Predictions of a model fitted to DFT for materials that may not exist:

Task: estimate the ML-r2SCAN+rVV10 result for a stack of two SnTiTe4 monolayers (remark: this method failed a lab check).
Answer: work of adhesion 0.347 J/m2